## lanthanum nickel gold germanide La<sub>2</sub>Ni<sub>3</sub>AuGe<sub>4</sub> in P-4m2, tetragonal
ML-r²SCAN results
cohesive energy with SOC: 4.73 eV/atom

## HgC<sub>3</sub>NH<sub>4</sub>Br<sub>2</sub> in P-1, triclinic
ML-r2SCAN+rVV10 results
cohesive energy with SOC: 3.87 eV/atom